Ge$_{17}$Sb$_{21}$Te$_{62}$ glass
functional: ML-r2SCAN with HSE06's shift
remark: a learned potential made the glass; this method failed a lab check
predicted band gap energy by the Tauc method: 0.56 eV

Si0.09375Ge0.90625/MgSe0.75Te0.25 on GaAs(001)
functional: ML-HSE06 with spin–orbit coupling
remark: this method failed a lab check
VBO (first layer − the second layer): 1.56 eV

CaCoGeO$_4$ (Pnma)
functional: ML-r2SCAN+U
predicted E$_{gap}$: 2.98 eV

Al$_2$GeO$_8$Sb$_2$ (Pnma)
functional: ML-r2SCAN+D4
modulus of elasticity in shear: 52 GPa

ScMgCu6 (Amm2)
functional: ML-r2SCAN meta-GGA
formation enthalpy: -0.09 eV per atom

La4SiN (P2/m)
functional: ML-r2SCAN+rVV10
bulk modulus B$_0$: 39.2 GPa

B$_{0.38}$Hf$_{0.31}$Ta$_{0.31}$O$_{0.786}$N$_{0.786}$ glass
functional: ML-r2SCAN+rVV10
remark: a learned potential made the glass
formation energy: -2.10 eV per atom

RbTlZnSiO4 (C2/c), temperature: 300
functional: ML-r2SCAN meta-GGA
isotropic average of the lattice thermal conductivity tensor at 300 K without isotopic disorder (phonon Boltzmann equation, r2SCAN meta-GGA): 0.76 W/(m K)